Estimates, from a fitted model

Columns: ML-estimated band gap [eV]; ML-estimated average volume per atom [Å³]
AsSBr: 2.40 26
Ag3Sb0.5As0.5S3: 1.90 21
YSeCl: 3.11 28
La0.1Dy1.9O3: 5.16 15.3
Ge0.95V0.05O2: 4.00 12.0
NdPS: 1.31 22
SbInS3: 1.68 23
MgCdNiS3: 1.74 19.8
Cs0.01Rb0.99Br: 7.07 41
GaSb0.5P0.5: 1.46 24
Ag2HgSe2: 0.82 23
CuIn0.4Si0.6Te2: 1.11 27
Cr1.32Sm0.68P2S6: 1.27 21
RbLiAs2O6: 4.96 14.6
Li4(ZrS5)3: 2.22 19.4
Al0.7Fe1.3O3: 2.20 10.1
ReNBr4: 1.82 29
P2Mo2O3 (#120): 0.85 13.6
Te0.95Se0.05: 0.36 33
EuTl2S4: 1.27 26
CsBa2SnTe4Cl: 1.48 39
Cs2OsO3 (P21/m): 0.70 21
NaLiCdSe2: 2.10 23
CuIn0.67Al0.33Se2 (I-42d): 1.37 23